Surrogate-model predictions for possibly hypothetical materials (not first-principles results)

[ML-r2SCAN] Ga4RuLa in Pmma, no. 51: least unscreened plasma energy over polarisations = 3.12 eV
[ML-r2SCAN] GaIrNiBa in R3m, no. 160: longitudinal sound speed = 3.61 km/s